1. MoY on amorphous HfO2: ML-r²SCAN (remark: a learned potential made the glass) unrelaxed interfacial separation energy per unit area 3.38 J/m2
2. crystalline AlIr on amorphous HfSiO4: ML-r²SCAN (remark: a learned potential made the glass) unrelaxed interfacial separation energy per unit area 1.73 J/m2
3. YTi–a-Al2O3 interface: ML-r²SCAN (remark: a learned potential made the glass) unrelaxed interfacial separation energy per unit area 3.78 J/m2
4. crystalline ScW–a-ZrO2 interface, with 4.5 O/nm² at the interface: ML-r²SCAN (remark: a learned potential made the glass) unrelaxed interfacial separation energy per unit area 4.40 J/m2
5. crystalline W3TaC4–a-ZrO2 interface: ML-r²SCAN (remark: a learned potential made the glass) unrelaxed interfacial separation energy per unit area 1.93 J/m2
6. CoFe on amorphous SiO2: ML-r²SCAN (remark: a learned potential made the glass) unrelaxed interfacial separation energy per unit area 1.26 J/m2
7. Cd3Ru–a-ZrO2 interface: ML-r²SCAN (remark: a learned potential made the glass) unrelaxed interfacial separation energy per unit area 0.59 J/m2
8. Y3Ta–a-HfO2 interface: ML-r²SCAN (remark: a learned potential made the glass) unrelaxed interfacial separation energy per unit area 3.77 J/m2
9. HfNi–a-HfSiO4 interface: ML-r²SCAN (remark: a learned potential made the glass) unrelaxed interfacial separation energy per unit area 2.47 J/m2
10. Si3Ru on amorphous HfO2 with 2 O/nm² between them: ML-r²SCAN (remark: a learned potential made the glass) unrelaxed interfacial separation energy per unit area 2.66 J/m2
11. largely disordered Cd3La–a-SiO2 interface: ML-r²SCAN (remark: a learned potential made the glass) unrelaxed interfacial separation energy per unit area 1.56 J/m2
12. Pd3Ca–a-Al2O3 interface: ML-r²SCAN (remark: a learned potential made the glass) unrelaxed interfacial separation energy per unit area 1.80 J/m2
13. largely disordered LaNb–a-ZrO2 interface, with 2 O/nm² at the interface: ML-r²SCAN (remark: a learned potential made the glass) unrelaxed interfacial separation energy per unit area 4.24 J/m2
14. BeSi3 on amorphous HfO2: ML-r²SCAN (remark: a learned potential made the glass) unrelaxed interfacial separation energy per unit area 2.69 J/m2
15. Pt3Bi on amorphous HfO2: ML-r²SCAN (remark: a learned potential made the glass) unrelaxed interfacial separation energy per unit area 0.58 J/m2
16. Ca3Mo–a-HfO2 interface: ML-r²SCAN (remark: a learned potential made the glass) unrelaxed interfacial separation energy per unit area 2.93 J/m2
17. Hf3Ca–a-ZrO2 interface: ML-r²SCAN (remark: a learned potential made the glass) unrelaxed interfacial separation energy per unit area 3.55 J/m2
18. crystalline Zr3WC4–a-HfO2 interface: ML-r²SCAN (remark: a learned potential made the glass) unrelaxed interfacial separation energy per unit area 1.79 J/m2
19. Ta3Sc on amorphous ZrO2 with 7 O/nm² between them: ML-r²SCAN (remark: a learned potential made the glass) unrelaxed interfacial separation energy per unit area 3.48 J/m2
20. PdMo–a-ZrO2 interface: ML-r²SCAN (remark: a learned potential made the glass) unrelaxed interfacial separation energy per unit area 1.84 J/m2
21. Ru3Cr–a-ZrO2 interface: ML-r²SCAN (remark: a learned potential made the glass) unrelaxed interfacial separation energy per unit area 2.33 J/m2
22. crystalline Ir3TiC4–a-ZrO2 interface: ML-r²SCAN (remark: a learned potential made the glass) unrelaxed interfacial separation energy per unit area 2.27 J/m2
23. crystalline Pt3Ta–a-Al2O3 interface: ML-r²SCAN (remark: a learned potential made the glass) unrelaxed interfacial separation energy per unit area 2.57 J/m2
24. largely disordered Os3Ti on amorphous HfO2 with 7 O/nm² between them: ML-r²SCAN (remark: a learned potential made the glass) unrelaxed interfacial separation energy per unit area 3.24 J/m2
25. ScIr–a-Al2O3 interface: ML-r²SCAN (remark: a learned potential made the glass) unrelaxed interfacial separation energy per unit area 3.14 J/m2
26. largely disordered Ni3Ca–a-HfO2 interface: ML-r²SCAN (remark: a learned potential made the glass) unrelaxed interfacial separation energy per unit area 3.24 J/m2
27. largely disordered AlMg–a-ZrO2 interface, with 7 O/nm² at the interface: ML-r²SCAN (remark: a learned potential made the glass) unrelaxed interfacial separation energy per unit area 3.79 J/m2
28. Ti3Ba–a-ZrO2 interface, with 7 O/nm² at the interface: ML-r²SCAN (remark: a learned potential made the glass) unrelaxed interfacial separation energy per unit area 3.03 J/m2
29. largely disordered AlBa on amorphous ZrO2: ML-r²SCAN (remark: a learned potential made the glass) unrelaxed interfacial separation energy per unit area 2.61 J/m2
30. MgSb–a-Al2O3 interface: ML-r²SCAN (remark: a learned potential made the glass) unrelaxed interfacial separation energy per unit area 1.50 J/m2
31. Ca3Ti–a-ZrO2 interface: ML-r²SCAN (remark: a learned potential made the glass) unrelaxed interfacial separation energy per unit area 3.68 J/m2
32. crystalline TaNbN2–a-HfO2 interface, with 4.5 O/nm² at the interface: ML-r²SCAN (remark: a learned potential made the glass) unrelaxed interfacial separation energy per unit area 4.78 J/m2